Crystal; Symmetry; Case; Theory; 50% thermal conductivity accumulation frequency [1/cm]
ZnFeTi(VO4)3; P21212; at 300 K; ML-r2SCAN+U; 57.8